Estimates from a network trained on simulations for real and hypothetical materials.

When the barium silver zinc antimonide BaAgZnSb2 (I-4m2, tetragonal) is calculated with ML-r2SCAN+rVV10, the ħω_p is 3.51 eV. We ran ML-r²SCAN on intermetallic Y8RuAu2 (C2/m, monoclinic) and found that its ħω_p is 1.85 eV. We ran ML-r2SCAN+rVV10 on Bi6Ag2OC (P2_1/c, monoclinic) and found that its ħω_p is 2.61 eV. When Ca2Zn3Fe4Al (R3) is calculated with ML-r²SCAN, the ħω_p is 2.74 eV. When the yttrium hafnium tantalum nitride Y3HfTa2N7 (P321, trigonal) is calculated with ML-r2SCAN, from the Fermi surface, the direction-averaged plasma frequency is 3.37 eV. When ZrAg3Te4Se6 (I4/mmm, tetragonal) is calculated with ML-r2SCAN+rVV10, the ħω_p is 3.67 eV. We ran ML-r²SCAN on the cobalt titanium silicide CoTi3Si8 (P2/m, monoclinic) and found that its r2SCAN plasma frequency is 3.09 eV. When intermetallic Pd3Pt2Ag3 (Immm, orthorhombic) is calculated with ML-r²SCAN, the ħω_p is 5.10 eV. When intermetallic La3Ag3In2 (F-43m, cubic) is calculated with ML-r²SCAN, the ħω_p is 2.13 eV. We ran ML-r²SCAN on intermetallic Mg2Co2Al3 (R3m, rhombohedral) and found that its ħω_p is 3.00 eV. We ran ML-r²SCAN on Ta8Mn11Fe2W2C (I4/mmm, tetragonal) and found that its ħω_p is 2.22 eV. We ran ML-r2SCAN+rVV10 on the gold magnesium telluride AuMg2Te4 (P-42m, tetragonal) and found that its ħω_p is 2.93 eV. We ran ML-r²SCAN on intermetallic InFePd (Imma, orthorhombic) and found that its ħω_p is 4.08 eV. When intermetallic Ho4MgSc16Fe (P4/mmm, tetragonal) is calculated with ML-r²SCAN, the ħω_p is 1.63 eV. When the niobium ruthenium antimonide Nb5Ru6Sb (Immm, orthorhombic) is calculated with ML-r²SCAN, the ħω_p is 2.93 eV. When intermetallic VCo5Ir6 (Cmmm, orthorhombic) is calculated with ML-r²SCAN, the ħω_p is 4.21 eV. When Fe4SnSiC2 (P-6m2, hexagonal) is calculated with ML-r²SCAN, the ħω_p is 2.67 eV. When intermetallic LuHf3Mg6In6 (Pmc2_1, orthorhombic) is calculated with ML-r²SCAN, the ħω_p is 3.18 eV. We ran ML-r²SCAN on the hafnium vanadium nickel arsenide Hf7VNi7As4 (I4/mmm, tetragonal) and found that its ħω_p is 2.23 eV. When CaZnSiH (P4/nmm, tetragonal) is calculated with ML-r2SCAN, from the Fermi surface, the direction-averaged plasma frequency is 4.48 eV. We ran ML-r²SCAN on Sr6CaBe2ZnSi11 (C2, monoclinic) and found that its ħω_p is 2.08 eV. When SrCu4As2Au2 (P6/mmm, hexagonal) is calculated with ML-r²SCAN, the ħω_p is 4.39 eV. When Ra4P (Pm-3m) is calculated with ML-r2SCAN+rVV10, the ħω_p is 1.67 eV. When Rb4Zr4B2AuS3 (P4mm) is calculated with ML-r2SCAN+rVV10, the ħω_p is 2.21 eV.